Surrogate-model predictions

compound, symmetry, case, theory, remark, result
cubic calcium fluoride (CaF₂), Fm3̄m, sulfur dopant on a fluorine site next to manganese in an interstitial position, ML-estimated DFT-HSE06, shallow levels aren't counted, (+6/+4) transition level below the conduction band 8.02 eV
4H-silicon carbide, -, scandium dopant on a silicon site next to nitrogen in an interstitial position, surrogate DFT-HSE06, shallow levels aren't counted, (+1/0) donor level below the conduction band 2.52 eV